Estimates, from a fitted model

# ML-estimated Debye temperature [K]; ML-estimated highest Raman-active frequency [THz]; ML-estimated enthalpy of formation from the elements [eV/atom]; ML-estimated bulk modulus [GPa]; ML-estimated volume per atom V₀ [Å³ per atom]
ZrMn₂Ge₂ | 412, 9.2, -0.51, 120, 15.70
NeY₂Si₆Ni₂ | 477, 15, -0.70, 121, 15.91
ZrCu₂Al (Fm3̄m, cubic) | 345, 8.2, -0.40, 125, 14.94
DyPdZn | 222, 5.8, -0.74, 92, 19.52
Ce1.92La0.08Te5 | 199, 5.1, -1.28, 49.3, 31.2
Ba₂Co₂Ni(SeO)₂ | 234, 14, -1.50, 65, 18.46
Sr5As2Al | 219, 6.7, -0.83, 33.1, 33.6
Li₂Ti₂Sb₂O | 252, 16, -1.27, 65, 17.06